About these data: all values are estimated by a machine-learned model of the named method and are neither calculated nor measured. Some random noise has been added.

Here the interfacial work of separation for the In(101)/Sr-terminated SrMoO3(001) junction incorporating 0.50 ML of chlorine (remark: this method has passed no lab check, and failed one on pairs that react) is given by estimated r2SCAN+rVV10 as about 0.3 J/m2.
With the estimated HSE06 functional, the capture energy (drop in energy on adding one neutral interstitial to the neutral cluster) for tungsten at an interstitial site added to a dopant-vacancy complex of composition Mg3V in diamond-cubic germanium works out to about 2.1 eV.
Density functional theory with estimated HSE06 puts the binding energy (positive if bound) for neutral defects for a Fe–vacancy defect pair ($\mathrm{Fe_{Ge}}$–$\mathrm{v_{Si}}$) in zinc-blende SiGe (ordered mixed crystal) at 1.38 eV.
As for the Ag–Zr complex (Ag_Ge–Zr_Ge) in diamond-cubic germanium, the binding energy (neutral defects, positive means attraction) with estimated HSE06 comes out at 1.2 eV.
Evaluating the binding energy of the added interstitial for carbon at an interstitial site trapped by the Ge4V cluster in Si (remark: all defects neutral) with estimated HSE06 gives 5.0 eV.
For reference, the estimated r²SCAN segregation energy (minimum dopant energy over interface sites minus its energy within the semiconductor) for sulfur occupying one Si site at the interface between amorphous Ga0.7La0.3O1.5 and Si(100) (remark: an idealized interface; a learned potential made the glass) is -0.91 eV.
Modelling the titanium interstitial sitting between the Tl film and the Si(100) surface (remark: an idealized interface) with estimated r²SCAN, one finds that the interface segregation energy is -0.9 eV.
Method: estimated HSE06; property: binding energy for neutral defects (positive = bound); structure: interstitial Zn paired with a C substitutional on Si (Zn_i–C_Si) in β-silicon nitride (P6_3/m); value: 1.7 eV.
Estimated HSE06 | the (Fe_Sc + F_O) complex in cubic Sc2O3 (Ia-3) | pair binding energy for neutral defects (energy cost of separating the pair) | about 1.2 eV
For Yb on Si(110) with a single nitrogen atom replacing Si at the interface (remark: an idealized interface), the interface segregation energy (lowest-energy interface site minus semiconductor bulk site) at the estimated r²SCAN level of theory is -3.03 eV.
Property: trapping energy (energy released when the neutral cluster binds one more neutral interstitial); system: the palladium interstitial attached to the Ge4V complex in diamond cubic Si; estimated HSE06 value: 3.40 eV.
